Estimated by a model fitted to DFT

crystal & method & remark & work of separation [J/m^2] \\
\hline
Pm-3m Ti3AlN(100) on Fm-3m NaBr(100) & surrogate r2SCAN+rVV10 & this method failed a lab check: work of separation & 0.74 \\
R-3c LaCuO₃(01-12)/Pm-3m SrHg(100) interface & surrogate r2SCAN+rVV10 & - & 5.35 \\
Fd-3m YNi2(110) on Pm-3n Mo3Si(100) & surrogate r2SCAN+rVV10 & - & 4.28 \\
Fm-3m rubidium selenide (111)/Fm-3m sodium telluride (111) interface & surrogate r2SCAN+rVV10 & - & 0.32 \\
Im-3m tantalum(110)/P-3m1 discandium carbide (0001) interface & surrogate r2SCAN+rVV10 & - & 3.23 \\
I41/amd WB(112) on Cmcm NiB(010) & surrogate r2SCAN+rVV10 & - & 3.33 \\
I4/mmm Sr4As2O(001) on I41/a HfGeO4(001) & surrogate r2SCAN+rVV10 & - & 0.89 \\
Fd-3m LuRh₂(100)/P6₃mc cadmium selenide (11-20) interface & surrogate r2SCAN+rVV10 & this method failed a lab check: work of separation & 2.05 \\
R-3m BaNiF6(11-20) on F-43m BeSe(110) & surrogate r2SCAN+rVV10 & - & 0.68 \\
P4/nmm HfSiS(001)/I4/mmm hafnium dihydride (101) interface & surrogate r2SCAN+rVV10 & - & 1.07 \\
P-3m1 Ni₂In₃(01-11)/Fm-3m nickel disilicide (110) interface & surrogate r2SCAN+rVV10 & - & 1.86 \\
I4/mmm tungsten disilicide (001)/C2/c gadolinium niobate (110) interface & surrogate r2SCAN+rVV10 & this method failed a lab check: work of separation & 1.49 \\
Pmmn CuTe(001) on Fm-3m NbN(100) & surrogate r2SCAN+rVV10 & - & 1.08 \\
Pm-3m TbHg(100)/P6₃/mmc Nb₂AlC(0001) interface & surrogate r2SCAN+rVV10 & - & 3.32 \\
I4/mmm tungsten disilicide (001)/Pnma lead chloride (001) interface & surrogate r2SCAN+rVV10 & this method failed a lab check: work of separation & 0.65 \\
P-3m1 dititanium oxide (01-11)/P6₃/mmc barium nickelate (10-10) interface & surrogate r2SCAN+rVV10 & this method failed a lab check: work of separation & 3.59 \\
R-3m PdCoO₂(01-12)/P-3m1 tantalum hemicarbide (01-11) interface & surrogate r2SCAN+rVV10 & - & 3.17 \\
P63/mmc PdTe(0001) on F-43m GaSb(110) & surrogate r2SCAN+rVV10 & this method failed a lab check: work of separation & 1.21 \\
Cmcm BaPd(010)/Pm-3m LaPd₃(110) interface & surrogate r2SCAN+rVV10 & - & 1.85 \\
Fm-3m zirconium dodecaboride (111)/Fm-3m nickel disilicide (111) interface & surrogate r2SCAN+rVV10 & - & 2.79 \\
Im-3m tungsten(100)/Cmcm hafnium digermanide (001) interface & surrogate r2SCAN+rVV10 & - & 4.59 \\
P6₃/mmc ZrNi₃(10-10)/I4/mmm Sr₄As₂O(110) interface & surrogate r2SCAN+rVV10 & this method failed a lab check: work of separation & 1.67 \\
P-3m1 ZrS2(0001) on P63mc AlN(0001)A & surrogate r2SCAN+rVV10 & - & 1.37 \\
P-3m1 SrZn₂P₂(10-11)/Pnma dicalcium silicate (100) interface & surrogate r2SCAN+rVV10 & - & 0.82 \\
I4/m Ti₅Te₄(110)/C2/m cobalt monogermanide (100) interface & surrogate r2SCAN+rVV10 & - & 1.35 \\
P-62m Pt₂Ge(10-10)/Pm-3m thallium bromide (110) interface & surrogate r2SCAN+rVV10 & this method failed a lab check: work of separation & 0.84 \\
P4₂/mnm ruthenium dioxide (100)/R-3m RbLuS₂(10-14) interface & surrogate r2SCAN+rVV10 & this method failed a lab check: work of separation & 1.17 \\
F-43m beryllium telluride (100)/P-4m2 Si₃Ge(110) [diamond structure (100)] interface & surrogate r2SCAN+rVV10 & - & 2.49 \\
Pnma Ru₄Si₃(001)/Fm-3m potassium fluoride (100) interface & surrogate r2SCAN+rVV10 & this method failed a lab check: work of separation & 0.45 \\
Pm-3m LiTl(110) on Cmcm Hf3AlN(021) & surrogate r2SCAN+rVV10 & - & 2.07 \\
R32 trinickel diselenide (11-20)/Fddd titanium disilicide (001) interface & surrogate r2SCAN+rVV10 & - & 3.79 \\
Pbcn dimolybdenum carbide (101)/P-42₁m AgYTe₂(100) interface & surrogate r2SCAN+rVV10 & this method failed a lab check: work of separation & 1.95 \\